Estimates for ideal, clean interfaces

{"compound": "film of WC(11-20) (P-6m2) on Rh(110) (Fm-3m)", "method": "surrogate r2SCAN+rVV10", "work of separation [J/m²]": 4.81}
{"compound": "film of Si2N2O(100) (Cmc21) on KAgO(110) (I4/mmm)", "method": "surrogate r2SCAN+rVV10", "work of separation [J/m²]": 0.95}
{"compound": "film of InP(110) (F-43m) on LiTa3O8(110) (C2/c)", "method": "surrogate r2SCAN+rVV10", "work of separation [J/m²]": 0.45}
{"compound": "Ta2C(01−12) (anti-CdI2 structure)/Sc(0001) interface", "method": "surrogate r2SCAN+rVV10", "remark": "this method has passed no lab check, and failed one on pairs that react", "work of separation [J/m²]": 3.62}
{"compound": "film of BaNbO3(100) (Pm-3m) on ZnSe(110) (F-43m)", "method": "surrogate r2SCAN+rVV10", "remark": "this method failed a lab check: work of separation", "work of separation [J/m²]": 0.79}
{"compound": "film of AlGaN2(110) (Pmc21) [wurtzite (10-10)] on CdTe(100) (F-43m)", "method": "surrogate r2SCAN+rVV10", "work of separation [J/m²]": 0.7}
{"compound": "Fd-3m ZrW2(100) on Fm-3m La(100)", "method": "surrogate r2SCAN+rVV10", "work of separation [J/m²]": 3.29}
{"compound": "P21/c Ba2Bi2O5(100) on C2/m Ga4GeO8(20-1)", "method": "surrogate r2SCAN+rVV10", "work of separation [J/m²]": 1.24}
{"compound": "Fm-3m Cu(111) on C2/m Zn2V2O7(110)", "method": "surrogate r2SCAN+rVV10", "remark": "this method failed a lab check: work of separation", "work of separation [J/m²]": 0.89}
{"compound": "film of ScAl3(100) (Pm-3m) on CaSnO3(010) (Pnma)", "method": "surrogate r2SCAN+rVV10", "remark": "this method failed a lab check: work of separation", "work of separation [J/m²]": 2.79}
{"compound": "film of LaPb3(100) (Pm-3m) on BaS(100) (Fm-3m)", "method": "surrogate r2SCAN+rVV10", "remark": "this method failed a lab check: work of separation", "work of separation [J/m²]": 0.59}
{"compound": "Fm-3m NiSi2(111) on P63/mmc Al5C3N(0001)", "method": "surrogate r2SCAN+rVV10", "remark": "this method failed a lab check: work of separation", "work of separation [J/m²]": 0.99}
{"compound": "Fm-3m TiN(100) on P42/mnm FeGa3(001)", "method": "surrogate r2SCAN+rVV10", "remark": "this method failed a lab check: work of separation", "work of separation [J/m²]": 1.45}
{"compound": "P-6m2 ZrTe(11-20) on F-43m ZnS(111)B", "method": "surrogate r2SCAN+rVV10", "remark": "this method failed a lab check: work of separation", "work of separation [J/m²]": 1.35}
{"compound": "BaO-ended BaTiO3(001) (cubic perovskite structure)/Mg(0001) interface", "method": "surrogate r2SCAN+rVV10", "remark": "this method failed a lab check: a work of adhesion's change between two substrates", "work of separation [J/m²]": 0.43}
{"compound": "film of FeSn(10-10) (P6/mmm) on Cu3Al(100) (Pmmn)", "method": "surrogate r2SCAN+rVV10", "work of separation [J/m²]": 2.41}
{"compound": "P63/mmc AuSn(10-11) on Pnma ThSe2(100)", "method": "surrogate r2SCAN+rVV10", "remark": "this method failed a lab check: work of separation", "work of separation [J/m²]": 0.57}
{"compound": "film of AgCoO2(10-10) (P63/mmc) on ZnGa2O4(100) (Fd-3m)", "method": "surrogate r2SCAN+rVV10", "work of separation [J/m²]": 1.12}
{"compound": "film of LaSb(100) (Fm-3m) on V2AlC(0001) (P63/mmc)", "method": "surrogate r2SCAN+rVV10", "work of separation [J/m²]": 2.45}
{"compound": "P63/mmc Ti2GaN(0001) on Pnma YAlO3(110)", "method": "surrogate r2SCAN+rVV10", "remark": "this method failed a lab check: work of separation", "work of separation [J/m²]": 2.32}
{"compound": "film of ZrS(001) (P4/nmm) on NbSe3(001) (P21/m)", "method": "surrogate r2SCAN+rVV10", "work of separation [J/m²]": 0.57}
{"compound": "film of NbIr3(111) (Pm-3m) on CdAs2(110) (I4122)", "method": "surrogate r2SCAN+rVV10", "remark": "this method failed a lab check: work of separation", "work of separation [J/m²]": 2.54}
{"compound": "I-4 Ni3P(110) on Pa-3 ZnSe2(110)", "method": "surrogate r2SCAN+rVV10", "remark": "this method failed a lab check: work of separation", "work of separation [J/m²]": 1.44}
{"compound": "film of HfIr3(111) (Pm-3m) on Li(110) (Im-3m)", "method": "surrogate r2SCAN+rVV10", "work of separation [J/m²]": 2.66}